A fitted model's guesses for materials that may not exist:

Compound; Functional; Remark; Work of separation W_sep without relaxation [J/m^2]
Zr3Ti on amorphous Al2O3 with 2 O/nm² between them; ML-r2SCAN; a learned potential made the glass; 3.4
Ru3Re/amorphous HfO2 interface, with 2 interfacial O atoms per nm²; ML-r2SCAN; a learned potential made the glass; 2.2
crystalline MoNbC2/amorphous SiO2 interface; ML-r2SCAN; a learned potential made the glass; 0.6
crystalline Mo3WN4 on amorphous Al2O3; ML-r2SCAN; a learned potential made the glass; 1.7
PdSn/amorphous HfO2 interface; ML-r2SCAN; a learned potential made the glass; 0.4
Re3Pd/amorphous HfSiO4 interface, with 7 interfacial O atoms per nm²; ML-r2SCAN; a learned potential made the glass; 1.2
CaMn on amorphous HfO2; ML-r2SCAN; a learned potential made the glass; 2.8
Cr3Mo on amorphous ZrO2 with 7 O/nm² between them; ML-r2SCAN; a learned potential made the glass; 2.8
Ti3Cd/amorphous ZrO2 interface, with 7 interfacial O atoms per nm²; ML-r2SCAN; a learned potential made the glass; 3.6
crystalline ZrC/amorphous ZrO2 interface; ML-r2SCAN; a learned potential made the glass; 2.1
crystalline Ir3Cu/amorphous Al2O3 interface; ML-r2SCAN; a learned potential made the glass; 1.2
W3Tc/amorphous HfO2 interface; ML-r2SCAN; a learned potential made the glass; 2.9
largely disordered Ni3Zr/amorphous HfO2 interface, with 4.5 interfacial O atoms per nm²; ML-r2SCAN; a learned potential made the glass; 3.7
crystalline Pb3W/amorphous HfO2 interface, with 7 interfacial O atoms per nm²; ML-r2SCAN; a learned potential made the glass; 2.3
Tc3Pd/amorphous ZrO2 interface; ML-r2SCAN; a learned potential made the glass; 2.0
Nb3Al/amorphous HfO2 interface; ML-r2SCAN; a learned potential made the glass; 2.5